Estimates for ideal, clean interfaces

formula  functional  remark  work of separation W_sep [J m-2]
C2/m Pt3Si(10-1) on Pm-3m TbMg(100)  ML-predicted r²SCAN+rVV10  -  4.03
film of cubic antiperovskite Sr3BiN(100) on rhombohedral MgTiO3(01-12)  ML-predicted r²SCAN+rVV10  -  1.89
film of face-centered cubic Au(110) on delafossite PtCoO2(0001)  ML-predicted r²SCAN+rVV10  -  3.7
film of NiAs-type RhTe(10-11) on hexagonal Ta2AlC(0001)  ML-predicted r²SCAN+rVV10  -  3.85
film of cubic YZn(100) on body-centered cubic Ra(110)  ML-predicted r²SCAN+rVV10  -  1.42
film of trigonal Sb2Te(0001) on orthorhombic BiNbO4(010)  ML-predicted r²SCAN+rVV10  this method failed a lab check: work of separation  0.24
film of monoclinic ScAl3N4(010) [wurtzite (11-20)] on hexagonal perovskite Ba5Nb4O15(0001)  ML-predicted r²SCAN+rVV10  -  1.02
film of hexagonal MoC(11-20) on rhombohedral SbI3(0001)  ML-predicted r²SCAN+rVV10  this method failed a lab check: work of separation  1.12
film of face-centered cubic Pb(100) on rhombohedral IrF3(10-14)  ML-predicted r²SCAN+rVV10  this method failed a lab check: work of separation  2.44
film of bct In(001) on rhombohedral NaInSe2(11-20)  ML-predicted r²SCAN+rVV10  this method failed a lab check: work of separation  0.66
film of hexagonal Sr(0001) on tetragonal Fe2B(001)  ML-predicted r²SCAN+rVV10  -  2.43
Fm-3m LiF(100) on C2/m PaOBr3(10-1)  ML-predicted r²SCAN+rVV10  -  0.15
film of B2 ThTe(110) on monoclinic Cu2GeSe3(010)  ML-predicted r²SCAN+rVV10  this method failed a lab check: work of separation  1.86
TeO2(101)–TiN(001) interface  ML-predicted r²SCAN+rVV10  this method failed a lab check: a work of adhesion's change between two substrates  0.82
film of monoclinic Pt3Si(11-1) on orthorhombic Ca2SiO4(110)  ML-predicted r²SCAN+rVV10  this method failed a lab check: work of separation  0.65
Cmcm NiB(110) on Pm-3m TbZn(100)  ML-predicted r²SCAN+rVV10  -  3.69